## PdSnSe(201) (P213)
ML-LDA results
surface formation energy: 1.02 J/m2

## Na4BeAlSi4O12I (I-4)
ML-r2SCAN results
effective mass of electrons: 0.47 m_0

## Np(Te2S6)2(100) (I41/a), from the bulk band edges
ML-r²SCAN+rVV10 results
VBM depth below vacuum: 5.73 eV

## SrAg2TiO4(010) (I222)
ML-r2SCAN results
surface formation energy: 0.59 J/m2

## CsHgBi (P21/m), Sr_Cs
ML-HSE06 results
remark: further charges may be stable
donor level (+/0) above E_v: 0.51 eV

## metallic rhodium, dilute-limit Ir incorporation
ML-r2SCAN results
solution energy relative to the elemental solute: -0.02 eV

## junction between Ge and MgSTe (6.25% Te), strained to Si0.75Ge0.25 (110)
ML-HSE06+SOC results
remark: this method failed a lab check
valence band step from MgS0.9375Te0.0625 to Ge: 2.43 eV

## Na3VOS3(110) (Cmc21), from the bulk band edges
ML-r2SCAN results
VBM depth below vacuum: 5.73 eV